Estimates, from a fitted model

Hint: trigonal CsNb$_{6}$PbCl$_{18}$ [#163] has an ML-estimated lattice parameter of 8.67 ångströms. Hint: Zn0.3Cd0.7Te [F-43m] has an ML-estimated lattice parameter of 7.43 ångströms. Hint: tetragonal YbY$_{2}$IO$_{4}$ [#123] has an ML-estimated lattice parameter of 3.423 ångströms. Hint: CuIn0.3Ga0.7S1.88Se0.12 [I-42d] has an ML-estimated lattice parameter of 5.522 ångströms. Hint: Pt4Te [P-421c] has an ML-estimated lattice parameter of 7.02 ångströms.